Q: What does ML-r2SCAN with HSE06's shift give for melt-quenched amorphous silicon hafnium oxynitride (Hf/(Si+Hf) = 0.47, N/(N+O) = 0.08) (remark: a learned potential made the glass; this method failed a lab check)?
A: The estimated Tauc gap energy ET is 5.18 eV.

Q: What does ML-r2SCAN+rVV10 give for a (116) slab of Ba7AuSb2O2 (space group I4/mmm, tetragonal)?
A: The surface energy γ is 0.56 J m-2.